Approximate values from a learned model for real and hypothetical materials

When a V(100) contact to monolayer MoS2 is calculated with ML-r2SCAN+rVV10, the unrelaxed work of separation W_sep is 4.63 J m⁻². We ran ML-r2SCAN+rVV10 on monolayer h-BN on Cd(0001) and found that its unrelaxed work of separation W_sep is 0.32 J m⁻². We ran ML-r2SCAN+rVV10 on a Cu(110) contact to monolayer InSe and found that its unrelaxed work of separation W_sep is 0.86 J m⁻². We ran ML-r2SCAN+rVV10 on monolayer ZrNCl on Sb(0001) and found that its unrelaxed work of separation W_sep is 0.20 J m⁻². We ran ML-r2SCAN+rVV10 on a NbC(100) contact to monolayer α-In2Se3 (tetrahedral In down) and found that its unrelaxed work of separation W_sep is 0.48 J m⁻². When monolayer Sb2Te3 on TiSe2 is calculated with ML-r2SCAN+rVV10, the unrelaxed work of separation W_sep is 0.27 J m⁻². When a Cd(10-10) contact to monolayer PtSe2 is calculated with ML-r2SCAN+rVV10, the unrelaxed work of separation W_sep is 0.50 J m⁻². When monolayer h-BN on Cu3Au(111) is calculated with ML-r2SCAN+rVV10, the unrelaxed work of separation W_sep is 0.41 J m⁻². When a Sc(0001) contact to monolayer MoSSe (S side down) is calculated with ML-r2SCAN+rVV10, the unrelaxed work of separation W_sep is 3.03 J m⁻². We ran ML-r2SCAN+rVV10 on a Rh(110) contact to monolayer InSe and found that its unrelaxed work of separation W_sep is 1.97 J m⁻². When an Y(10-10) contact to monolayer TiS3 is calculated with ML-r2SCAN+rVV10, the unrelaxed work of separation W_sep is 6.31 J m⁻². When a Mo(100) contact to monolayer Sb2Te3 is calculated with ML-r2SCAN+rVV10, the unrelaxed work of separation W_sep is 4.07 J m⁻².